Estimates for ideal, clean interfaces

rhombohedral Bi3Se4(0001)/hexagonal InGaO3(0001) stack; ML-estimated r²SCAN+rVV10 (remark: this method failed a lab check: work of separation); ideal work of separation: 0.28 J/m2
cubic NiSi2(110)/rhombohedral BiI3(01-12) stack; ML-estimated r²SCAN+rVV10 (remark: this method failed a lab check: work of separation); ideal work of separation: 0.45 J/m2
Fm-3m Ac(110) on Pnma NiGe(101); ML-estimated r²SCAN+rVV10; ideal work of separation: 2.62 J/m2
hexagonal WC(10-11)/orthorhombic CaTi2O4(010) stack; ML-estimated r²SCAN+rVV10; ideal work of separation: 2.85 J/m2
Ni(001) on NiGe(210) (MnP structure); ML-estimated r²SCAN+rVV10 (remark: this method has passed no lab check, and failed one on pairs that react); ideal work of separation: 3.32 J/m2
tetragonal Nb4N5(001)/cubic V(100) stack; ML-estimated r²SCAN+rVV10; ideal work of separation: 3.82 J/m2
Cmcm Y3Ge4(001) on P63/mmc Re(10-10); ML-estimated r²SCAN+rVV10; ideal work of separation: 3.16 J/m2
Fd-3m YIr2(111) on I4/mmm OsAl2(101); ML-estimated r²SCAN+rVV10 (remark: this method failed a lab check: work of separation); ideal work of separation: 4.14 J/m2
trigonal SrMg2Bi2(0001)/tetragonal PbClF(001) stack; ML-estimated r²SCAN+rVV10; ideal work of separation: 0.46 J/m2
cubic TbMg(110)/tetragonal TaMoN(001) stack; ML-estimated r²SCAN+rVV10; ideal work of separation: 2.12 J/m2
cubic NaBr(110)/cubic InSb(110) stack; ML-estimated r²SCAN+rVV10; ideal work of separation: 0.19 J/m2
Pm-3m CoAl(110) on R-3m RbHoSe2(10-11); ML-estimated r²SCAN+rVV10 (remark: this method failed a lab check: work of separation); ideal work of separation: 0.82 J/m2
Pt(111) on ScN(001) (rock salt structure); ML-estimated r²SCAN+rVV10 (remark: this method failed its lab check); ideal work of separation: 2.18 J/m2
orthorhombic NiSb2(101)/cubic Li2AgSb(100) stack; ML-estimated r²SCAN+rVV10 (remark: this method failed a lab check: work of separation); ideal work of separation: 1 J/m2
C2/m Hf2Te(100) on Fm-3m Cs2TeCl6(110); ML-estimated r²SCAN+rVV10 (remark: this method failed a lab check: work of separation); ideal work of separation: 1.08 J/m2
F-43m AlSb(100) on Fddd Ag2SeO4(011); ML-estimated r²SCAN+rVV10; ideal work of separation: 1.57 J/m2
tetragonal Zr2Ni(101)/hexagonal Mg(10-10) stack; ML-estimated r²SCAN+rVV10; ideal work of separation: 2.2 J/m2
hexagonal Ta4AlC3(0001)/hexagonal C(0001) stack; ML-estimated r²SCAN+rVV10; ideal work of separation: 1.1 J/m2
trigonal SiTe2(0001)/monoclinic NbTe2(20-1) stack; ML-estimated r²SCAN+rVV10; ideal work of separation: 0.36 J/m2
tetragonal Pd4S(100)/monoclinic ZrO2(11-1) stack; ML-estimated r²SCAN+rVV10 (remark: this method failed a lab check: work of separation); ideal work of separation: 1.28 J/m2
I41/amd MoB(001) on P4/mmm Ba2Nb5O9(001); ML-estimated r²SCAN+rVV10; ideal work of separation: 1.47 J/m2
P-3m1 Ni2In3(10-10) on R32 Ni3Se2(10-11); ML-estimated r²SCAN+rVV10; ideal work of separation: 1.44 J/m2
Pm-3m TiRe(100) on Fm-3m MnO(100); ML-estimated r²SCAN+rVV10 (remark: this method failed a lab check: work of separation); ideal work of separation: 3.54 J/m2
orthorhombic ScGe(111)/monoclinic NdNbO4(010) stack; ML-estimated r²SCAN+rVV10 (remark: this method failed a lab check: work of separation); ideal work of separation: 1.17 J/m2
Cmcm LaRh(001) on P-3m1 La2O3(0001); ML-estimated r²SCAN+rVV10 (remark: this method failed a lab check: work of separation); ideal work of separation: 1.1 J/m2
trigonal Sc2C(01-11)/cubic LaPb3(111) stack; ML-estimated r²SCAN+rVV10; ideal work of separation: 1.86 J/m2
hexagonal Os(0001)/orthorhombic IrGe(101) stack; ML-estimated r²SCAN+rVV10; ideal work of separation: 4.17 J/m2
Cmcm SrSn(111) on P4/mbm Hf3Ge2(111); ML-estimated r²SCAN+rVV10; ideal work of separation: 1.71 J/m2
Al3Sc(111) on Nb-terminated NbB2(0001); ML-estimated r²SCAN+rVV10 (remark: this method has passed no lab check, and failed one on pairs that react); ideal work of separation: 4.02 J/m2
Fm-3m Cu(110) on R32 Ni3Se2(10-11); ML-estimated r²SCAN+rVV10; ideal work of separation: 1.78 J/m2
cubic KBr(110)/cubic ScPdSb(110) stack; ML-estimated r²SCAN+rVV10; ideal work of separation: 0.89 J/m2
Cu(111) on TiC(001); ML-estimated r²SCAN+rVV10 (remark: this method has passed no lab check, and failed one on pairs that react); ideal work of separation: 2.45 J/m2